{"compound": "Co7(PO4)6", "space_group": "P-1", "system": "V_Co (q = 0), Co-rich regime", "method": "ML-r²SCAN+U", "defect formation energy [eV]": 4.93}
{"compound": "HgCdSe2", "space_group": "I-42d", "system": "neutral Se vacancy, Se-rich", "method": "ML-r²SCANh", "defect formation energy [eV]": 1.89}
{"compound": "Y2Si4CN6", "space_group": "P21/c", "system": "neutral N vacancy, N-rich", "method": "ML-r²SCAN", "defect formation energy [eV]": 4.66}
{"compound": "C7H6N2S3", "space_group": "P21/c", "system": "neutral S vacancy, S-rich", "method": "ML-r²SCAN+rVV10", "defect formation energy [eV]": 0.65}